compound; symmetry; method; remark; result
Sr2AsO3; I4/mmm; ML-r2SCAN+rVV10; -; shear modulus 42.1 GPa
InGaAs (12.5% In)–AlGaP (50% Al) heterointerface grown on Al0.625Ga0.375P(001); -; ML-HSE06+SOC; this method failed a lab check; CBO (Al0.5Ga0.5P relative to In0.125Ga0.875As) -0.06 eV